To the reader: each result here is what a machine-learned model estimates the named functional would give, not a calculation or measurement. Some random noise has been added.

Checked the ML-HSE06 binding energy (neutral defects, > 0 is attractive) for a complex of a vacant Y site and a Si substitutional on O in cubic Y₂O₃ (Ia-3) and got 6.9 eV.
In ML-HSE06, the binding energy (neutral defects, > 0 is attractive) associated with the Ni–O complex (Ni_{i}–O_{i}) in diamond-cubic germanium is 0.7 eV.
Within the ML-HSE06 approximation, the association energy (> 0 is attractive) for neutral pair from neutral constituents for the complex formed by Bi at the Zn position and Ni in an interstitial position (Bi(Zn)–Niᵢ) in zinc telluride (ZnTe) (F-43m) takes the value about 1.1 eV.
Checked the ML-r²SCAN bulk-to-interface segregation energy for silicon on the Ge sublattice at the interface that Ge(001) forms with V3Si (remark: an idealized interface) and got about -0.4 eV.
The relaxed separation work for Ir(001) on LaAlO3(11-20) (rhombohedral perovskite structure) with hydrogen at 3.3 atoms per nm² where the two meet (remark: not checked against measurements), according to ML-r²SCAN, is 0.8 J/m^2.
With the ML-HSE06 functional, the binding energy Eb (neutral defects, isolated defects minus complex) for an Al–F defect pair (Al_Ga–F_i) in beta-gallia (C2/m) works out to about 1.5 eV.
Applied to the nearest-neighbour pair of an added silver atom on top of the layer and substitutional sulfur on the Se site in 1L MoSe2, ML-HSE06 gives the pair binding strength (energy by which the neutral pair lies below its separate neutral constituents) as 0.60 eV.
ML-r²SCAN | V-terminated SrVO3(001) (cubic perovskite structure) covered first with sulfur impurities at 9.1e14 cm⁻² and then with Mo(110) (remark: not checked against measurements) | interfacial work of separation (both surfaces relaxed, impurity retained by the one that binds it more strongly) | 0.2 J/m^2
The binding energy (positive means attraction) for neutral pair from neutral constituents obtained with ML-HSE06 for the O–Mg complex (O_{i}–Mg_{Zr}) in baddeleyite (ZrO2) is 0.58 eV.
ML-HSE06 association energy (neutral pair from neutral constituents, isolated defects minus complex) for W on Ge's site next to interstitial Na in diamond-cubic Ge (Fd-3m): about 1.59 eV.
